Values estimated by a neural network (not first-principles results)

[ML-DFT (r2SCAN)] Cu4 P2 Y1 in #62, (011) face: vacuum work function = 4.1 eV
[ML-r²SCAN+rVV10] melt-quenched amorphous molybdenum-boron-nitrogen-hydrogen (27 at.% Mo, 20 at.% B, 15 at.% N and 38 at.% H, density 2.820 g/cm³) (remark: a learned potential made the glass): Young's modulus = 363 GPa
[ML-DFT (r2SCAN)] Au1 Cu1 Fe1 Rh1 in #47, (101) face: surface energy γ = 1.8 J/m2
[ML-DFT (r2SCAN)] O6 Sr2 Te1 Zn1 in #12, single Zn ↔ Sr site swap, charge: 0: close anti-site pair energy = 3.3 eV
[ML-DFT (r2SCAN)] Mg3 Pd12 W1 in #123, (100) face: surface energy γ = 1.7 J/m2
[ML-RPBE] Be3Sb2P4 in P21, (20-1) surface: ΔE_N (RPBE) = 0.3 eV
[ML-r²SCAN+rVV10] Cl2 Ga2 I4 Zr1 in #12: estimated VBM–CBM gap = 1.5 eV
[ML-r²SCAN with HSE06 band edges] O-terminated diamond (001) with a Ti₃Rh₅ overlayer (remark: this method failed a lab check): electron barrier height = 3.3 eV
[ML-r²SCAN+rVV10] bilayer InRuTe4 (remark: this method failed a lab check): work of separation = 0.51 J/m2
[ML-DFT (r2SCAN)] largely disordered Tl₃Hf–a-ZrO₂ interface, with 4.5 O/nm² at the interface (remark: a learned potential made the glass; this method failed a lab check): effective gate work function φm,eff = 3.9 eV
[ML-r²SCAN on a learned potential's paths] Hf2 N2 Po1 in #71, hafnium hopping between interstitial positions, ion charge: 2, path: the easiest: migration barrier = 1.5 eV
[ML-DFT (r2SCAN)] Cu1 Mn4 Pt2 in #166: plasma frequency = 3.2 eV
[ML-r²SCAN+rVV10] I6 In1 Na1 Tl2 in #146: formation enthalpy = -0.8 eV per atom
[ML-r²SCAN+rVV10 with HSE06 band edges] VTe₂/1L-BiOBr (remark: this method failed a lab check): electron barrier height = 0.0 eV
[an ML model of the study of a defect (r²SCAN+rVV10, against HSE06's band edges)] vacancy-ordered double perovskite Cs₂HfCl₆, chlorine-site sulfur (remark: further charges may be stable): defect formation energy at mid-gap under the most favorable growth conditions = 1.4 eV
[ML-DFT (r2SCAN)] H-terminated diamond (001) with a MgCu₂ overlayer: interface energy = 1.5 J/m2
[ML-r²SCAN+rVV10 with HSE06 band edges] cubic Si (100) on an orthorhombic CaBr₂ (100) substrate: valence band step from CaBr₂ to Si = 2.9 eV
[ML-r²SCAN and r²SCAN+rVV10] Rb3SbS3 in P213: static dielectric constant κ = 7
[ML-DFT (r2SCAN)] β-Ga₂O₃ (001) with a LaB₆ overlayer: interface energy = -0.6 J/m2
[an ML model of a dielectric-dependent hybrid+SOC] SrHf₀.₇₅Ti₀.₂₅O₃–PbZrO₃ heterointerface (substrate: Ba₀.₅Pb₀.₅ZrO₃(001)) (remark: this method failed a lab check): conduction band step from SrHf₀.₇₅Ti₀.₂₅O₃ to PbZrO₃ = -0.2 eV
[ML-r²SCAN+rVV10 with HSE06 band edges] cubic Rb₂TeCl₆ (111) on a cubic BP (110) substrate: valence band step from BP to Rb₂TeCl₆ = -1.3 eV
[ML-DFT (r2SCAN)] Co1 Pd1 Pt4 in #123: plasma frequency = 6.8 eV
[ML-r²SCAN+rVV10] cubic SrTiO₃ (110) on trigonal Ta₂C (0001), coincidence cell 4 (remark: this method failed a lab check): work of separation = 2.7 J/m2
[ML-r²SCAN+rVV10] melt-quenched amorphous tantalum-silicon (22 at.% Ta and 78 at.% Si, density 2.430 g/cm³) (remark: a learned potential made the glass): Young's modulus = 140 GPa
[ML-r²SCAN+D3] amorphous Sb15Ge8Si4Te73 (remark: a learned potential made the glass): form. energy = 0.0 eV per atom
[ML-r²SCAN+rVV10] P63/mmc RhTe(10-11) on P21/c As2S3(010) (remark: this method failed a lab check): work of separation = 0.5 J/m2
[ML-DFT (r2SCAN)] Ge4 In3 Pt2 in #12: estimated VBM–CBM gap = 0.0 eV
[ML-r²SCAN+rVV10] Br6 H10 O2 P10 S2 U1 in #2: formation enthalpy = -0.6 eV per atom
[ML-DFT (r2SCAN)] Mg2 Pd1 Sn4 Zn1 in #38: estimated VBM–CBM gap = 0.0 eV
[ML-DD-RSH-CAM] β-TeO₃, tellurium-site nitrogen (remark: further charges may be stable): acceptor ionization energy (0/−) = 2.9 eV
[ML-DFT (r2SCAN)] Li2 N7 Y3 Yb3 in #139: plasma frequency = 1.3 eV
[an ML model of the study of adsorption in HSE06+D4 (starting from r²SCAN+rVV10's structures)] Ge1 Mo1 Se5 in #4, (011) face: CO adsorption energy (HSE06+D4) = -0.5 eV